Estimates for ideal, clean interfaces

Crystal & Functional & Remark & Work of separation [J/m²] \\
\hline
tetragonal YSi$_{2}$(001)/Ag(100) & surrogate r²SCAN+rVV10 & - & 2.52 \\
Al(100)/Na$_{2}$O(110) & surrogate r²SCAN+rVV10 & this method failed a lab check: work of separation & 1.49 \\
Fd-3m LaPt2(110) on Fm-3m Na2O(110) & surrogate r²SCAN+rVV10 & this method failed a lab check: work of separation & 1.61 \\
WN(0001)/Ti$_{3}$O(10-10) & surrogate r²SCAN+rVV10 & - & 5.22 \\
TaC(100)/Fe$_{2}$B(001) & surrogate r²SCAN+rVV10 & - & 3.72 \\
Mo$_{3}$B$_{2}$(201)/Ta$_{2}$B(001) & surrogate r²SCAN+rVV10 & - & 5.17 \\
Fe(110)/Co$_{2}$Si(100) & surrogate r²SCAN+rVV10 & - & 4.58 \\
P63mc InN(11-20) on Fm-3m Li2Se(110) & surrogate r²SCAN+rVV10 & - & 0.85 \\
F-43m ScNiBi(110) on I4/mcm RbN3(001) & surrogate r²SCAN+rVV10 & - & 0.99 \\
Fm-3m ZrC(100) on I4/mcm Fe2B(001) & surrogate r²SCAN+rVV10 & - & 3.64 \\
Tl(0001) on C54-type TiSi$_{2}$(001) & surrogate r²SCAN+rVV10 & this method has passed no lab check, and failed one on pairs that react & 1.25 \\
P-6m2 MoP(0001) on Ibam SiS2(100) & surrogate r²SCAN+rVV10 & this method failed a lab check: work of separation & 2.41 \\
Sc$_{5}$Ge$_{3}$(10-10)/TiTc(111) & surrogate r²SCAN+rVV10 & - & 3.89 \\
Ir(111) on C49-type TiSi$_{2}$(010) & surrogate r²SCAN+rVV10 & this method has passed no lab check, and failed one on pairs that react & 4.64 \\
Pm-3m Ni3Si(100) on P-43m Cu3NbSe4(100) & surrogate r²SCAN+rVV10 & this method failed a lab check: work of separation & 2.03 \\
Cu(100)/As$_{2}$Te$_{3}$(001) & surrogate r²SCAN+rVV10 & this method failed a lab check: work of separation & 1.58 \\
Fm-3m ThGe(100) on F-43m ZnS(100) & surrogate r²SCAN+rVV10 & this method failed a lab check: work of separation & 1.05 \\
HoTe(100)/TaN(10-10) [P-6m2] & surrogate r²SCAN+rVV10 & - & 1.54 \\
I4/mcm Hf2Ge(112) on P63/mcm Nb5N6(0001) & surrogate r²SCAN+rVV10 & - & 3.67 \\
hexagonal GaN(10-10)/AgScO$_{2}$(11-20) & surrogate r²SCAN+rVV10 & - & 2.02 \\
ZrGe(001)/Ba$_{4}$Sb$_{2}$O(001) & surrogate r²SCAN+rVV10 & this method failed a lab check: work of separation & 0.9 \\
CeO$_{2}$(110)/tetragonal PbTiO$_{3}$(100) & surrogate r²SCAN+rVV10 & - & 1.88 \\
Ti(0001) on LaAlO$_{3}$(10−14) & surrogate r²SCAN+rVV10 & this method failed a lab check: a work of adhesion's change between two substrates & 2.56 \\
Ni$_{3}$N(0001)/PbSe(111) & surrogate r²SCAN+rVV10 & this method failed a lab check: work of separation & 1.09 \\
TiGa$_{3}$(001)/SiSe$_{2}$(010) & surrogate r²SCAN+rVV10 & this method failed a lab check: work of separation & 0.82 \\
LaZn$_{5}$(11-21)/BaS$_{3}$(100) & surrogate r²SCAN+rVV10 & this method failed a lab check: work of separation & 2.02 \\
Ir$_{2}$Si(001)/Zr$_{2}$Si(101) & surrogate r²SCAN+rVV10 & - & 4.7 \\
Fm-3m Cu(100) on Immm V3B4(001) & surrogate r²SCAN+rVV10 & - & 3.57 \\
Ti$_{2}$O(0001)/ThIr$_{5}$(11-21) & surrogate r²SCAN+rVV10 & - & 5.8 \\
Au(111) on W5Si3(101) (W5Si3 structure) & surrogate r²SCAN+rVV10 & this method has passed no lab check, and failed one on pairs that react & 2.79 \\
Ce(001) on CaO(110) (rock salt structure) & surrogate r²SCAN+rVV10 & this method failed a lab check: a work of adhesion's change between two substrates & 1.67 \\
Pd(111)/BaSiO$_{3}$(001) & surrogate r²SCAN+rVV10 & this method failed a lab check: work of separation & 0.92 \\